Estimates for ideal, clean interfaces

formula	theory	separation work [J/m2]
P63/mmc Re(0001) on P4/mmm FeNi(101)	ML-r2SCAN+rVV10	4.91
hexagonal Cr$_{2}$AlC(0001) on a cubic Co$_{2}$MnSi(211) substrate	ML-r2SCAN+rVV10	4.93